InPt on amorphous ZrO2 | ML-r2SCAN meta-GGA (remark: a learned potential made the glass) | rigid work of separation: 0.9 J/m^2
monoclinic Te$_3$As$_{12}$Pb$_8$S$_{11}$ (P2$_1$) | ML-HSE06 hybrid DFT | predicted bandgap energy: 1.4 eV
amorphous Ni74Hf19Sr7 oxynitride with 7% N | ML-r²SCAN with HSE06's shift (remark: a learned potential made the glass; this method failed a lab check) | predicted optical band gap (Tauc): 3.9 eV
orthorhombic ScPdSn (Pnma), (010) surface plane | ML-RPBE | DFT-RPBE adsorption energy E$_{ads}$ of O: -1.9 eV
monoclinic Dy(NO$_3$)$_3$ (P2$_1$/c) | ML-r²SCAN+U | bulk modulus: 27 GPa
hexagonal Ta$_5$Tl$_3$ (P6$_3$/mcm), (0001) surface plane | ML-r2SCAN meta-GGA | γ$_{surf}$: 1.4 J/m^2
tetragonal HfCoO$_3$ (P4mm), (100) surface plane, from the bulk band edges | ML-r2SCAN meta-GGA | IP: 5.0 eV
orthorhombic Sr$_2$TaO$_3$N (Immm), (100) surface plane | ML-r2SCAN meta-GGA | γ$_{surf}$: 1.0 J/m^2